According to ML-r²SCAN, quasi-harmonic to first order, TiPdCrAl (F-43m) has a mean linear thermal expansion at 300 K by r2SCAN of 11.1 10⁻⁶/K. At the ML-r²SCAN level, CoLa$_{3}$BaSi$_{4}$Ge$_{3}$ (P$\bar{4}$2m) shows a mean linear thermal expansion at 300 K of 13.2 ppm/K.